Properties predicted by machine learning.

ML-r²SCAN+rVV10 with HSE06 band edges predicts that the As(Te) defect in ordered CdTe0.2S0.8 (I-4m2, no. 119) (remark: further charges may be stable) has a transition level above valence band (0/-1) of 0.57 eV.
ML-r²SCAN+rVV10 with HSE06 band edges predicts that the Li(Zn) defect in ZnGa2Se2S2 (P1, no. 1) (remark: further charges may be stable) has a transition level above valence band (0/-1) of 0.43 eV.
ML-DD-RSH-CAM predicts that the Li(Be) defect in BeS (F-43m, no. 216) (remark: further charges may be stable) has a transition level above valence band (0/-1) of 0.86 eV.
ML-r²SCAN with HSE06 band edges gives the V(Cs) defect in CsHF2 (I4/mcm, no. 140) (remark: further charges may be stable) a transition level above valence band (0/-1) of 2.74 eV.
ML-HSE06 predicts that the V(B) defect in BTe2 (P2_1/c, no. 14) (remark: further charges may be stable) has a transition level above valence band (0/-1) of 0.57 eV.
ML-DD-RSH-CAM gives K on Ba's site in BaZn2As2 (Pnma) (remark: further charges may be stable) a transition level above valence band (0/-1) of 0.02 eV.
ML-r²SCAN with HSE06 band edges predicts that the C(O) defect in ordered Mg0.125Zn0.875O (P3m1, no. 156) (remark: further charges may be stable) has a transition level above valence band (0/-1) of 2.38 eV.
ML-r²SCAN with HSE06 band edges predicts that the C(Te) defect in ordered BeTe0.5S0.5 (I-42d, no. 122) (remark: further charges may be stable) has a transition level above valence band (0/-1) of 0.42 eV.
ML-HSE06 predicts that the N(S) defect in Y2O2S (P-3m1, no. 164) (remark: further charges may be stable) has a transition level above valence band (0/-1) of 1.50 eV.
ML-HSE06 gives the V(S) defect in Mg4HfS6 (C2/m, no. 12) (remark: further charges may be stable) a transition level above valence band (0/-1) of 2.88 eV.
ML-HSE06 predicts that Ir on Ti's site in MgTiO3 (R3c) (remark: further charges may be stable) has a transition level above valence band (0/-1) of 3.13 eV.
ML-DD-RSH-CAM gives Al on Ti's site in TiSn2O4 (P42/mbc) (remark: further charges may be stable) a transition level above valence band (0/-1) of 0.32 eV.
ML-r²SCAN+rVV10 with HSE06 band edges predicts that In on Pb's site in Cu2PbSiTe3Se (Cm) (remark: further charges may be stable) has a transition level above valence band (0/-1) of 0.33 eV.
ML-HSE06 predicts that the V(Pt) defect in PtBr2F2 (Cmmm, no. 65) (remark: further charges may be stable) has a transition level above valence band (0/-1) of 0.90 eV.
ML-HSE06 gives Sb on Te's site in AuAlTe2 (Ibam) (remark: further charges may be stable) a transition level above valence band (0/-1) of 0.27 eV.
ML-HSE06 gives interstitial O in BaSr4La2O8 (I4/mmm) (remark: further charges may be stable) a transition level above valence band (0/-1) of 1.62 eV.
ML-r²SCAN with HSE06 band edges predicts that the Sr(Rb) defect in RbSrP3O9 (P-6c2, no. 188) (remark: further charges may be stable) has a transition level above valence band (0/-1) of 6.39 eV.
ML-HSE06 gives the Br(Se) defect in SiSeS (Cmmm, no. 65) (remark: further charges may be stable) a transition level above valence band (0/-1) of 2.30 eV.
ML-HSE06 gives the Mn(Sc) defect in Sc2Se3 (R-3, no. 148) (remark: further charges may be stable) a transition level above valence band (0/-1) of 0.39 eV.
ML-HSE06 predicts that Y on Pt's site in Y4Zn2PdPtO12 (P-1) (remark: further charges may be stable) has a transition level above valence band (0/-1) of 0.27 eV.
ML-HSE06 gives the V(Mg) defect in Ag2MgSnSeS3 (P1, no. 1) (remark: further charges may be stable) a transition level above valence band (0/-1) of 0.54 eV.
ML-HSE06 predicts that the B(Si) defect in ordered CdGe0.5Si0.5As2 (I-4, no. 82) (remark: further charges may be stable) has a transition level above valence band (0/-1) of 0.02 eV.
ML-r²SCAN with HSE06 band edges predicts that C on Bi's site in BiB2Se6 (P1) (remark: further charges may be stable) has a transition level above valence band (0/-1) of 0.44 eV.
ML-HSE06 gives the Li(Ca) defect in ordered CaMgGe0.5Si0.5 (P4mm, no. 99) (remark: further charges may be stable) a transition level above valence band (0/-1) of 0.00 eV.